{"formula": "amorphous As62Ta35Ti3 oxynitride with 6% N", "xc": "an ML model of a learned potential", "ρ_mass [g/cc]": 4.91}
{"formula": "amorphous Si67Ti19La14 oxynitride with 20% N", "xc": "an ML model of a learned potential", "ρ_mass [g/cc]": 3.32}
{"formula": "glassy Ge0.46S0.25Te0.18Ga0.11", "xc": "an ML model of a learned potential", "ρ_mass [g/cc]": 4.49}
{"formula": "amorphous Si82La14Ti4 oxide", "xc": "an ML model of a learned potential", "ρ_mass [g/cc]": 2.76}